(Ba,Ti)O_x-inserted amorphous SiO₂/HfO₂ (inserted cations: 50% Ba, 50% Ti) by ML-r2SCAN meta-GGA (remark: a learned potential made the glass; this method failed a lab check; the HfO2 is largely crystalline) -> threshold shift -0.78 V